Estimated by a model fitted to DFT

With ML-estimated r²SCAN+rVV10, we obtain for RbO (001) grown on SrS (100) a work per unit area to separate the interface into two free surfaces of 0.2 J/m2.

Calculations on CaAg (001) grown on CoSi₂ (111) with ML-estimated r²SCAN+rVV10 yield a work per unit area to separate the interface into two free surfaces of 2.2 J/m2.

With ML-estimated r²SCAN+rVV10, we obtain for TiB₂ (101̄1) grown on hexagonal MoS₂ (0001) (remark: this method failed a lab check: work of separation) a work per unit area to separate the interface into two free surfaces of 0.8 J/m2.

With ML-estimated r²SCAN+rVV10, we obtain for Ti₅Te₄ (110) grown on TiSe (101̄0) a work per unit area to separate the interface into two free surfaces of 0.4 J/m2.

With ML-estimated r²SCAN+rVV10, we obtain for P63/mmc Tc(0001) on I41/amd YVO4(100) (remark: this method failed a lab check: work of separation) a work per unit area to separate the interface into two free surfaces of 1.2 J/m2.

With ML-estimated r²SCAN+rVV10, we obtain for HfTe₃ (001) grown on Ta₂AlC (0001) a work per unit area to separate the interface into two free surfaces of 2.1 J/m2.

With ML-estimated r²SCAN+rVV10, we obtain for Ta₂C (0001) grown on Cu₃Sn (100) a work per unit area to separate the interface into two free surfaces of 3.9 J/m2.

With ML-estimated r²SCAN+rVV10, we obtain for Ag₂F (011̄1) grown on Pd₂Ge (112̄1) a work per unit area to separate the interface into two free surfaces of 1.6 J/m2.

With ML-estimated r²SCAN+rVV10, we obtain for P6/mmm ScB2(10-11) on R-3m Bi2Te2Se(0001) (remark: this method failed a lab check: work of separation) a work per unit area to separate the interface into two free surfaces of 0.9 J/m2.

Calculations on P63/mmc MoSe2(0001) on Fm-3m K2PtCl6(111) with ML-estimated r²SCAN+rVV10 yield a work per unit area to separate the interface into two free surfaces of 0.3 J/m2.

Calculations on Ni₃Se₂ (101̄1) grown on YCu₅ (0001) with ML-estimated r²SCAN+rVV10 yield a work per unit area to separate the interface into two free surfaces of 2.2 J/m2.

With ML-estimated r²SCAN+rVV10, we obtain for AcOBr (001) grown on cubic SrZrO₃ (100) a work per unit area to separate the interface into two free surfaces of 0.4 J/m2.

Calculations on Sc₂S₃ (001) grown on Sr₂SnS₄ (100) with ML-estimated r²SCAN+rVV10 yield a work per unit area to separate the interface into two free surfaces of 0.8 J/m2.

With ML-estimated r²SCAN+rVV10, we obtain for CoGe₂ (201) grown on InGaP₂ (112) [zincblende (110)] (remark: this method failed a lab check: work of separation) a work per unit area to separate the interface into two free surfaces of 1.3 J/m2.

With ML-estimated r²SCAN+rVV10, we obtain for P-3m1 Ta2C(01-11) on Pnma Ru4Si3(001) a work per unit area to separate the interface into two free surfaces of 4 J/m2.

Calculations on Ni(001) on ScPO4(100) (zircon structure) with ML-estimated r²SCAN+rVV10 (remark: this method failed a lab check: a work of adhesion's change between two substrates) yield a reversible work per unit area to separate the interface into two free surfaces of 0.9 J/m2.